Estimated by a model fitted to DFT

Within ML-predicted HSE06, the fluorine-iron pair (F_O–Fe_i) in m-ZrO2 (remark: shallow levels aren't counted) is found to have a charge-state transition level (3+/2+) referenced to the VBM of 2.06 eV.
Ga on C's site next to interstitial vanadium (V, which isn't a vacancy) in C (Fd-3m) was studied in surrogate HSE06 (remark: shallow levels aren't counted), where its charge-state transition level (2+/1+) referenced to the VBM equals 0.09 eV.
Within estimated HSE06, the molybdenum-scandium pair (Mo_Hf–Sc_Hf) in monoclinic HfO2 (remark: shallow levels aren't counted) is found to have a charge-state transition level (2+/1+) referenced to the VBM of 0.14 eV.
The tellurium-vacancy pair (Te_O–V_O) in hexagonal GeO2 was studied in ML-estimated HSE06 (remark: shallow levels aren't counted), where its charge-state transition level (3+/2+) referenced to the VBM equals 0.59 eV.
The beryllium-carbon pair (Be_Si–C_O) in alpha-quartz SiO2 was studied in ML-HSE06 (remark: shallow levels aren't counted), where its charge-state transition level (0/1-) referenced to the VBM equals 4.85 eV.
Within ML-HSE06, the vacancy-nitrogen pair (V_Zr–N_i) in HfZrO4 (Pc) (compositionally ordered alloy) (remark: shallow levels aren't counted) is found to have a charge-state transition level (2-/3-) referenced to the VBM of 3.21 eV.
The chlorine-titanium pair (Cl_C–Ti_Si) in 4H-SiC was studied in estimated HSE06 (remark: shallow levels aren't counted), where its charge-state transition level (1+/0) referenced to the VBM equals 2.64 eV.
The carbon-lithium pair (C_Ga–Li_Ga) in monoclinic Ga2O3 was studied in surrogate HSE06 (remark: shallow levels aren't counted), where its charge-state transition level (2+/1+) referenced to the VBM equals 0.8 eV.
Within ML-predicted HSE06, the iron-lithium pair (Fe_Al–Li_Al) in α-Al2O3 (remark: shallow levels aren't counted) is found to have a charge-state transition level (3+/2+) referenced to the VBM of 0.08 eV.
Within estimated HSE06, the carbon-chlorine pair (C_O–Cl_i) in rhombohedral LaAlO3 (remark: shallow levels aren't counted) is found to have a charge-state transition level (0/1-) referenced to the VBM of 3.28 eV.
The molybdenum-lithium pair (Mo_Ti–Li_i) in tetragonal SrTiO3 (I4/mcm) was studied in surrogate HSE06 (remark: shallow levels aren't counted), where its charge-state transition level (3+/2+) referenced to the VBM equals 2.66 eV.
Within estimated HSE06, the barium-indium pair (Ba_In–In_i) in InGaZnO4 (P2/m) (compositionally ordered alloy) (remark: shallow levels aren't counted) is found to have a charge-state transition level (2+/0) referenced to the VBM of 2.95 eV.
The phosphorus-tungsten pair (P_Si–W_Ge) in zinc-blende SiGe (F-43m) (compositionally ordered alloy) was studied in ML-HSE06 (remark: shallow levels aren't counted), where its charge-state transition level (2+/1+) referenced to the VBM equals 0.15 eV.
The palladium-selenium pair (Pd_Si–Se_Si) in Si was studied in ML-HSE06 (remark: shallow levels aren't counted), where its charge-state transition level (2+/1+) referenced to the VBM equals 0.26 eV.
Within ML-predicted HSE06, Ti on B's site next to W on B's site in h-BN (P63/mmc) (remark: shallow levels aren't counted) is found to have a charge-state transition level (0/1-) referenced to the VBM of 4.53 eV.
Within ML-predicted HSE06, the carbon-chlorine pair (C_Be–Cl_i) in wurtzite BeO (P6_3mc) (remark: shallow levels aren't counted) is found to have a charge-state transition level (1-/3-) referenced to the VBM of 7.68 eV.
Within ML-estimated HSE06, Ag on Zr's site next to F on O's site in ZrSiO4 (I41/amd) (remark: shallow levels aren't counted) is found to have a charge-state transition level (0/1-) referenced to the VBM of 1.35 eV.
Within estimated HSE06, the potassium-nickel pair (K_i–Ni_i) in AlN (remark: shallow levels aren't counted) is found to have a charge-state transition level (1+/0) referenced to the VBM of 4.84 eV.
Ag on Ga's site next to N on As's site in zinc-blende GaAs (F-43m) was studied in surrogate HSE06 (remark: shallow levels aren't counted), where its charge-state transition level (1-/2-) referenced to the VBM equals 0.55 eV.
Within ML-HSE06, the molybdenum-vacancy pair (Mo_In–V_In) in InP (remark: shallow levels aren't counted) is found to have a charge-state transition level (2+/1+) referenced to the VBM of 0.12 eV.
Within estimated HSE06, the molybdenum-hydrogen pair (Mo_Zn–H_i) in ZnSe (remark: shallow levels aren't counted) is found to have a charge-state transition level (3+/2+) referenced to the VBM of 0.12 eV.
Within ML-predicted HSE06, the potassium-lithium pair (K_i–Li_i) in bixbyite Y2O3 (remark: shallow levels aren't counted) is found to have a charge-state transition level (2+/0) referenced to the VBM of 5 eV.
The molybdenum-tellurium pair (Mo_Sc–Te_O) in cubic Sc2O3 (Ia-3) was studied in surrogate HSE06 (remark: shallow levels aren't counted), where its charge-state transition level (1+/0) referenced to the VBM equals 4.1 eV.
The carbon-potassium pair (C_Ge–K_Ge) in Ge was studied in ML-HSE06 (remark: shallow levels aren't counted), where its charge-state transition level (1+/0) referenced to the VBM equals 0.13 eV.